Surrogate-model predictions

{"compound": "2H-MoS2", "space_group": "No. 194", "system": "Cr in an interstitial position complexed with a Si substitutional on Mo (Cr(i)–Si(Mo))", "method": "ML-predicted HSE", "binding energy (positive if they attract) (Si_Mo(-1) + Cr_i(+1) → Si_Mo–Cr_i(0)) [eV]": 2.23}
{"compound": "bromellite (BeO)", "system": "Ti substitutional on Be complexed with a Mg substitutional on Be (Ti(Be)–Mg(Be))", "method": "surrogate HSE", "binding energy (positive if they attract) (Mg_Be(0) + Ti_Be(0) → Mg_Be–Ti_Be(0)) [eV]": 0.34}
{"compound": "MgO", "space_group": "Fm-3m", "system": "interstitial Cl next to interstitial F", "method": "ML-HSE", "binding energy (positive if they attract) (Cl_i(+1) + F_i(0) → Cl_i–F_i(+1)) [eV]": 1.05}
{"compound": "sinoite (Si2N2O)", "system": "Li substitutional on Si complexed with a Ga substitutional on Si (Li(Si)–Ga(Si))", "method": "estimated HSE", "binding energy (positive if they attract) (Ga_Si(0) + Li_Si(0) → Ga_Si–Li_Si(0)) [eV]": 1.1}
{"compound": "α-Al2O3", "space_group": "No. 167", "system": "Mo substitutional on Al complexed with a Ga substitutional on Al (Mo(Al)–Ga(Al))", "method": "ML-HSE", "binding energy (positive if they attract) (Ga_Al(0) + Mo_Al(+3) → Ga_Al–Mo_Al(+3)) [eV]": -0.01}
{"compound": "monoclinic Ga2O3", "system": "Mn substitutional on Ga complexed with a Ge substitutional on Ga (Mn(Ga)–Ge(Ga))", "method": "ML-predicted HSE", "binding energy (positive if they attract) (Ge_Ga(+1) + Mn_Ga(+2) → Ge_Ga–Mn_Ga(+3)) [eV]": -0.65}
{"compound": "4H-SiC", "space_group": "No. 186", "system": "Si self-interstitial complexed with a Hf substitutional on C (Si(i)–Hf(C))", "method": "estimated HSE", "binding energy (positive if they attract) (between neutral defects) [eV]": 1.17}
{"compound": "monoclinic ZrO2", "space_group": "No. 14", "system": "Si substitutional on Zr complexed with a Si substitutional on O (Si(Zr)–Si(O))", "method": "ML-HSE", "binding energy (positive if they attract) (between neutral defects) [eV]": 2.32}
{"compound": "w-AlN", "system": "Zn substitutional on Al complexed with a Zn substitutional on Al (Zn(Al)–Zn(Al))", "method": "ML-estimated HSE", "binding energy (positive if they attract) (between neutral defects) [eV]": 0.17}
{"compound": "zinc-blende GaAs", "space_group": "No. 216", "system": "Na substitutional on Ga complexed with a Cu substitutional on Ga (Na(Ga)–Cu(Ga))", "method": "ML-predicted HSE", "binding energy (positive if they attract) (Cu_Ga(-1) + Na_Ga(-2) → Cu_Ga–Na_Ga(-3)) [eV]": -0.3}
{"compound": "rutile TiO2", "space_group": "No. 136", "system": "Be in an interstitial position complexed with a Nb substitutional on Ti (Be(i)–Nb(Ti))", "method": "ML-predicted HSE", "binding energy (positive if they attract) (Nb_Ti(+1) + Be_i(+2) → Nb_Ti–Be_i(+3)) [eV]": -0.03}
{"compound": "wurtzite GaN", "space_group": "P63mc", "system": "Sc on Ga's site next to interstitial N", "method": "surrogate HSE", "binding energy (positive if they attract) (Sc_Ga(0) + N_i(+2) → Sc_Ga–N_i(+2)) [eV]": 0.28}
{"compound": "A-La2O3", "system": "Sr substitutional on La complexed with a Si substitutional on O (Sr(La)–Si(O))", "method": "ML-HSE", "binding energy (positive if they attract) (Fermi level at the conduction band's bottom) [eV]": -0.2}
{"compound": "m-HfO2", "system": "F in an interstitial position complexed with a Te substitutional on O (F(i)–Te(O))", "method": "ML-HSE", "binding energy (positive if they attract) (between neutral defects) [eV]": 1.84}
{"compound": "diamond-cubic Ge", "space_group": "No. 227", "system": "N in an interstitial position complexed with H in an interstitial position (N(i)–H(i))", "method": "ML-HSE", "binding energy (positive if they attract) (H_i(+1) + N_i(-1) → H_i–N_i(0)) [eV]": 2.24}
{"compound": "α-quartz GeO2", "system": "K in an interstitial position complexed with a Ti substitutional on Ge (K(i)–Ti(Ge))", "method": "ML-HSE", "binding energy (positive if they attract) (Fermi level at the conduction band's bottom) [eV]": 0.4}